At the ML-r2SCAN+rVV10 level, Rb₂AgNbO₄ [#70] (calculated at 300 K) shows a heat-capacity-weighted anharmonic linewidth-to-frequency ratio in percent of 7.69.

At the ML-DFT-r2SCAN level, Ca₆Pr₄BiO₄ [#166] shows a reflectance at 650 nm of 40.2 %.

According to ML-DFT-r2SCAN, SrHfV₂O₈ [#12] has a volume per atom of 15.5 Å³ per atom.

According to ML-DFT-r2SCAN, the (001) Ba₃ZrF₁₀ surface [#63] has an energy of occupied surface states above the valence band maximum of 0.439 eV.